# A fitted model's guesses for known or invented materials

Formula	Symmetry	System	Theory	Remark	Result
InSe monolayer supported on CoSi2(111)	-	-	ML-r2SCAN+rVV10	-	unrelaxed separation energy per unit area 0.32 J m⁻²
melt-quenched amorphous Si-Y-O-N (cation ratio Si:Y = 69:31, N/(N+O) = 0.35)	-	-	ML-r2SCAN+rVV10	a learned potential made the glass	per-atom formation energy -2.54 eV atom⁻¹
Ga6Fe3SbTe9As2	#14	-	ML-r2SCAN	-	shear modulus μ 17.7 GPa
Li in contact with AlN(0001)	-	-	ML-r2SCAN	-	energy per unit interface area 1.26 J m⁻²
amorphous Zn61Ge17In15As7 oxide	-	-	ML-r2SCAN	a learned potential made the glass	zero-frequency dielectric constant 12.3
a-Ti0.6Sc0.4O1.8/MoSe2 monolayer gate stack	-	-	ML-r2SCAN with hybrid band edges	a learned potential made the glass; this method failed a lab check	conduction band offset (Ti0.6Sc0.4O1.8 minus MoSe2) 0.68 eV
ordered Ga0.5Al0.5VO3	#146	Al–Ga exchange defect, charge: 0	ML-r2SCAN+U	-	antisite pair formation energy (nearby sites) -0.20 eV
YRh2Sb(001)	#139	-	ML-r2SCAN	-	workfunction 3.45 eV
WSi2N4 monolayer supported on Td-MoTe2	-	-	ML-r2SCAN+rVV10 with HSE06 band edges	this method failed a lab check	Schottky barrier to the conduction band 1.68 eV
LuAcO3	R3c	at 300 K	ML-r2SCAN	-	lattice thermal conductivity κ_pure of isotopically pure material 4.2 W/m·K
TiVGaCl5O2F	#14	-	ML-r2SCAN	-	effective hole mass 22.1 m₀
Zr2NbTe6	#12	-	ML-r2SCAN+rVV10	-	compression modulus 29.1 GPa